Mg (0001) on top of NaTaO₃ (010) (orthorhombic perovskite structure) by ML-r2SCAN+rVV10 with HSE06 band edges => electron barrier 0.00 eV
Fe (110) on top of CaF₂ (111) (fluorite structure) by ML-r2SCAN+rVV10 with HSE06 band edges => electron barrier 3.43 eV
Mo (110) on top of PbWO₄ (101) (scheelite structure) by ML-r2SCAN+rVV10 with HSE06 band edges => electron barrier 1.41 eV
Hf (0001) on top of TiO2-terminated BaTiO₃ (001) (cubic perovskite structure) by ML-r2SCAN+rVV10 with HSE06 band edges => electron barrier -0.09 eV